Q: What does ML-r²SCAN+rVV10 give for CsHgH$_3$ (space group P3$_1$21, #152)?
A: The modulus of rigidity is 5.7 GPa.

Q: What does ML-r²SCAN+rVV10 give for As$_4$Se$_3$S$_8$ (space group P2$_1$/m, #11)?
A: The modulus of rigidity is 6.7 GPa.

Q: What does ML-r²SCAN give for MgPdRh (space group P-62m, #189)?
A: The modulus of rigidity is 53 GPa.

Task: estimate the ML-r²SCAN result for Zr$_3$Ge$_2$ (space group P4/mbm, #127).
Answer: modulus of rigidity 86 GPa

Task: estimate the ML-r²SCAN result for Ca$_2$V$_5$Ga$_4$ (space group Fmmm, #69).
Answer: modulus of rigidity 43.6 GPa

Task: estimate the ML-r²SCAN+rVV10 result for ScGd3Te6 (space group P-1).
Answer: modulus of rigidity 20.8 GPa

Q: What does ML-PBEsol give for MnRhZrO$_5$ (space group R3m, #160)?
A: The modulus of rigidity is 54 GPa.

Q: What does ML-r²SCAN give for Al$_8$Sb$_3$ON$_4$ (space group R-3m, #166)?
A: The modulus of rigidity is 49 GPa.

Task: estimate the ML-r²SCAN result for Y$_2$Pt$_3$Pd$_3$ (space group P6$_3$/mmc, #194).
Answer: modulus of rigidity 60 GPa

Task: estimate the ML-r²SCAN result for Al$_5$In$_6$CoRu$_8$ (space group R-3m, #166).
Answer: modulus of rigidity 84 GPa

Q: What does ML-r²SCAN give for Ti$_3$Rh$_2$Ir (space group P4/mmm, #123)?
A: The modulus of rigidity is 71 GPa.

Q: What does ML-r²SCAN give for ScCo$_2$NiC (space group P4/mmm, #123)?
A: The modulus of rigidity is 82 GPa.

Q: What does ML-r²SCAN give for SrCa2S (space group P4mm)?
A: The modulus of rigidity is 14.7 GPa.

Task: estimate the ML-r²SCAN result for Rb2Lu12CuC2O21 (space group P21/c).
Answer: modulus of rigidity 46.8 GPa

Q: What does ML-r²SCAN+U give for TlFeO(CO3) (space group P-1)?
A: The modulus of rigidity is 19.1 GPa.

Task: estimate the ML-r²SCAN+rVV10 result for NaV$_2$Sb (space group P4/nmm, #129).
Answer: modulus of rigidity 22.4 GPa

Q: What does ML-LDA give for Ti$_3$Si$_4$RuO$_3$ (space group P4/mmm, #123)?
A: The modulus of rigidity is 110 GPa.

Task: estimate the ML-r²SCAN+rVV10 result for La$_{18}$V$_3$As$_4$P$_2$S$_9$ (space group C2/m, #12).
Answer: modulus of rigidity 40.5 GPa

Task: estimate the ML-r²SCAN result for CsTa14Si14N35 (space group No. 143).
Answer: modulus of rigidity 43.5 GPa

Task: estimate the ML-r²SCAN result for Pr3Co11B4 (space group P6/mmm).
Answer: modulus of rigidity 73 GPa

Task: estimate the ML-r²SCAN result for BaLaPd4GeB3 (space group P4/mmm).
Answer: modulus of rigidity 41.5 GPa

Task: estimate the ML-r²SCAN result for CrSbSe$_2$ (space group P2$_1$/m, #11).
Answer: modulus of rigidity 20.1 GPa

Q: What does ML-PBEsol give for SmPtSi (space group I4$_1$md, #109)?
A: The modulus of rigidity is 43.4 GPa.

Q: What does ML-PBEsol give for Au5Zn4Al (space group P4/mmm)?
A: The modulus of rigidity is 24.9 GPa.